To the reader: each result here is what a machine-learned model estimates the named functional would give, not a calculation or measurement. Some random noise has been added.

For YIr2 (relaxed from COD 2310885) on Ge(110) with one C atom in an interstitial position at the interface (remark: an idealized interface), the estimated r2SCAN interface segregation energy is -2.6 eV.
Estimated r2SCAN predicts the dopant segregation energy (best interface site relative to the semiconductor interior, negative if the interface is preferred) for a substitutional Ga atom at the ScNiGa2/Si(001) interface (remark: an idealized interface) to be -1.6 eV.
If you need the segregation energy (best interface site versus semiconductor bulk, negative values favour pile-up) for an interstitial Ag atom at the junction of TaIr3 and Si(001) (remark: an idealized interface), estimated r2SCAN gives -1.6 eV.
Density functional theory with estimated r2SCAN puts the minimum segregation energy (interface minus semiconductor interior, at the most favourable site) for one Li atom in an interstitial position where TiAl3 meets Si(111) (remark: an idealized interface) at -0.74 eV.
Within the estimated r2SCAN approximation, the best-site segregation energy for amorphous Al2Si2O7 on Ge(001) with one Cl atom in an interstitial position at the interface (remark: an idealized interface; a learned potential made the glass) takes the value -2.2 eV.
Estimated r2SCAN predicts the segregation energy (best interface site versus semiconductor bulk, negative values favour pile-up) for In occupying one Si site at the buried interface of W-covered Si(001) (remark: an idealized interface) to be about -1.18 eV.
For the interfacial dopant segregation energy for an interface between amorphous Al0.6Nd0.4O1.5 and Si(001) containing Te occupying one Si site (remark: an idealized interface; a learned potential made the glass), the estimated r2SCAN value is 0.2 eV.
This section concerns Zn substituting for Ge at the Ge(001) face beneath a layer of Tl (remark: an idealized interface), whose dopant segregation energy (positive if the dopant prefers the semiconductor interior to every interface site) in estimated r2SCAN is about -0.6 eV.
We consider the Al interstitial at the buried interface of amorphous Nb0.9Ti0.1O2.45-covered SiGe(001) (remark: an idealized interface; a learned potential made the glass), for which the estimated r2SCAN interfacial segregation energy (energy at the preferred interface site, taking the semiconductor interior as zero) is -5.3 eV.
